Please note that all values here are machine-learned estimates of the indicated method's results, not actual calculations or measurements. Some random noise has been added.

In the case of the nearest-neighbour configuration of one S atom in place of a host Si atom and an extra Al atom between lattice sites in Si, the defect-pair binding energy (all species neutral, positive for attraction) from surrogate HSE06 is 1.72 eV.
We consider the Ge3TeV complex in Si (Fd-3m) (remark: all defects neutral), for which the surrogate HSE06 total vacancy-dopant binding energy is 4.5 eV.
The surrogate HSE06 result for the pair binding energy (neutral charge states, negative if unbound) of a defect pair in SiGe, ordered as zinc blende (the real alloy is random) with one Au atom in place of a host Ge atom next to an extra H atom between lattice sites is 1.5 eV.
The predicted neutral-pair binding energy for Cu on the Si sublattice and the Zn-on-Ge substitution side by side in SiGe, ordered as zinc blende (the real alloy is random), using surrogate HSE06, is 0.66 eV.
The incremental binding energy (separate cluster and interstitial minus the combined complex, all neutral) for the Ag interstitial held at a vacant site bordered by four Be in substitutional positions in germanium, according to surrogate HSE06, is 3.18 eV.
We consider a vacancy decorated with two In on adjacent substitutional sites in germanium, for which the surrogate HSE06 total binding energy (fully separated minus clustered, neutral charge states throughout) is 2.06 eV.
Method: surrogate HSE06; property: defect-pair binding energy; structure: substitutional Sc on the Si site immediately neighbouring an extra Al atom between lattice sites in SiGe (F-43m) (remark: all defects neutral); value: 3.56 eV.
If surrogate HSE06 is used for the nearest-neighbour configuration of Si substituting for Ge and the Hf_Ge substitutional defect in germanium, the resulting neutral-pair binding energy (positive when the pair is more stable than its separate neutral parts) is -0.3 eV.
As for a single Cu interstitial adjacent to Pd occupying one Si site in Si, the defect-pair binding energy (all species neutral, positive for attraction) with surrogate HSE06 comes out at 1.7 eV.
According to surrogate HSE06, the pair binding energy for the Mo_Si substitutional defect as a nearest neighbour of the Pd-on-Si substitution in Si (remark: all defects neutral) equals 0.76 eV.
In the case of the vacancy-dopant cluster Se3SV in silicon, the total association energy (energy released when the vacancy and all dopants come together, all species neutral) from surrogate HSE06 is 10.99 eV.
At the surrogate HSE06 level, the binding energy (energy released when two neutral defects form a neutral pair) for the first-neighbour pair formed by Ta at a site normally held by Ge and H on the Si sublattice in SiGe, ordered as zinc blende (the real alloy is random) is 3.0 eV.
Result for the nearest-neighbour configuration of substitutional Br on the Si site and the Ge vacancy in SiGe, ordered as zinc blende (the real alloy is random), surrogate HSE06 level, binding energy (cost of moving the two defects far apart, all species neutral): about 2.63 eV.
